Neither calculated nor measured, every value below is a machine-learned model's estimate of what the named method would find. Some random noise has been added.

The short answer is that the ML-predicted r2SCAN dopant segregation energy for arsenic occupying one Si site in the interfacial region of Hf5Si3 (Mn5Si3 type)/Si(111) (remark: an idealized interface) is -1.0 eV.
We report the ML-predicted HSE06 complex binding energy (neutral defects, positive means attraction) for the scandium–sulfur complex (Sc_N–S_i) in Si2N2O (Cmc2_1, no. 36) as 4.32 eV.
Evaluating the segregation energy (negative when the best interface site is more stable than a site inside the semiconductor) for selenium on the Si sublattice at the boundary between Si(110) and a film of ScGe (CrB type) (remark: an idealized interface) with ML-predicted r2SCAN gives -3.47 eV.
With exchange and correlation described by ML-predicted HSE06, the overall binding energy for the vacancy-dopant cluster Te2GaV in diamond-cubic Ge (Fd-3m) (remark: all defects neutral) is 5.3 eV.
